The following values are all machine-learning estimates of the named functional's results, rather than calculations or measurements. Some random noise has been added.

At the ML-estimated r²SCAN level, the work of separation for the Pb(001)/Al-terminated Ti2AlN(0001) junction incorporating 1.43 ML of N (remark: not checked against measurements) is 0.5 J m-2.
Property: work of adhesion (energy per area to part the interface into relaxed surfaces, leaving the impurity where the energy is lower); system: Ta(110) on AlF3(11-20) with Mn at 1/3 monolayer coverage trapped beneath the film (remark: this method failed a lab check: a work of adhesion's change between two substrates); ML-estimated r2SCAN+rVV10 value: 0.7 J m-2.
If you need the relaxed separation work for Al(001) on C49-type TiSi2(001) with 3.2 atoms/nm² of Zr trapped beneath the film (remark: not checked against measurements), ML-estimated r²SCAN gives about 2.7 J m-2.
For V(110) in contact with K-terminated KMgF3(001) across an interface containing Cl at a coverage of 1/2 ML (remark: not checked against measurements), we find the ML-estimated r²SCAN separation energy per unit area (after relaxation, impurity kept on the side that minimizes the energy) to be about 0.2 J m-2.
Density functional theory with ML-estimated r2SCAN+rVV10 puts the relaxed adhesion energy (work per area to split the interface, minimized over which surface keeps the impurity) for the Mg(0001)-on-ZrC(001) interface carrying a sheet density of 5.8e14 Ti atoms per cm² (remark: this method has passed no lab check, and failed one on pairs that react) at 1.5 J m-2.
If ML-estimated r²SCAN is used for the Pd(001)/VB(101) stack with 10.4 atoms/nm² of Cl between the layers (remark: not checked against measurements), the resulting interfacial work of separation is 0.3 J m-2.
The short answer is that the ML-estimated r²SCAN relaxed work of separation (impurity left on the energetically preferred surface) for a film of Au(111) on Nb2O5(111) with Cl at a coverage of 1 ML at the interface (remark: not checked against measurements) is 0.2 J m-2.
For VN(110) covered first with 9.8e14 O atoms per square centimetre and then with Cr(110) (remark: this method has passed no lab check, and failed one on pairs that react), ML-estimated r2SCAN+rVV10 gives the separation energy per unit area (after relaxation, impurity kept on the side that minimizes the energy) as about 1.82 J m-2.
With the ML-estimated r²SCAN functional, the impurity-modified work of separation for Co(0001) on YOF(0001) with 1.2e15 atoms/cm² of N between them (remark: not checked against measurements) works out to 0.2 J m-2.
